Approximate values from a learned model for real and hypothetical materials (not first-principles results)

Sc5Ru24 intermetallic [P3m1, #156], neutral Sc monovacancy, Sc-rich growth conditions by ML-r2SCAN meta-GGA -> E_form 3.85 eV
RhIn3(BO3)4 [C2/m, #12], neutral O monovacancy, O-rich growth conditions by ML-r2SCAN meta-GGA -> E_form 4.94 eV